Surrogate-model predictions

crystal; theory; work of separation W_sep [J m⁻²]
hexagonal K3Bi (10-10) on hexagonal GdInO3 (11-20); estimated r²SCAN+rVV10; 0.58
I4/mmm TiH2(112) on Pm-3m Ni3Si(100); estimated r²SCAN+rVV10; 3.46